Estimates, from a fitted model

# ML-estimated Debye temperature θ_D [kelvin]; ML-estimated volume per atom [Å³/atom]; ML-estimated formation enthalpy [eV per atom]; ML-estimated elastic modulus [GPa]; ML-estimated thermal conductivity λ [W m⁻¹ K⁻¹]
Mg$_3$As$_2$S$_8$: 308, 22.1, -0.86, 49.0, 2.27
Ce$_3$Bi$_4$Ir$_3$: 204, 24.4, -0.74, 115, 1.51
Nb$_{0.7}$Zr$_{0.3}$: 210, 19.70, -0.05, 66, 15.3
HoMg$_2$Ni$_9$: 386, 13.28, -0.25, 173, 22.9
VH12SN5O6F: 331, 9.21, -0.74, 24.0, 1.30
LuGeAu$_2$: 169, 18.61, -0.63, 73, 17.5
GeSnV: 337, 17.61, -0.13, 166, 2.83
Be3P2: 751, 12.79, -0.49, 178, 19.6
Hf0.96Ce0.04In: 246, 21.9, -0.33, 141, 19.8
I4/mmm Ca$_2$Mg$_3$As$_2$O$_2$: 425, 17.13, -1.97, 128, 2.96
AsGe$_2$In: 275, 25.4, -0.09, 82, 7.9
Im-3m V$_{0.52}$Ta$_{0.48}$: 273, 16.01, -0.04, 136, 31.3
La$_3$ZrP$_5$: 319, 22.5, -1.56, 118, 6.9
Bi$_2$Ir$_{0.04}$Rh$_{3.46}$S$_2$: 197, 18.77, -0.39, 89, 3.05
Co6Si: 464, 11.04, -0.17, 222, 31.1
Ca$_2$Ir$_2$O$_7$: 439, 11.84, -1.85, 198, 4.05